Neural-network predictions

crystal & space group & functional & remark & result \\
\hline
La(111)–corundum-structured Ga2O3(01−12) interface & - & ML-r2SCAN+rVV10 & this method failed a lab check & θc 1 deg \\
Sc4Bi2TePt4O20 & #58 & ML-DFT-r2SCAN & - & estimated lowest direct bandgap including spin-orbit interaction 1.37 eV \\
Na3Ca3Sb2As & #189 & ML-r2SCAN+rVV10 shifted to the HSE06 gap & - & 589 nm birefringence 0.082 \\
CdZnS2 & Fdd2 & ML-DFT-r2SCAN & - & lattice contribution to the static dielectric constant 3.39 \\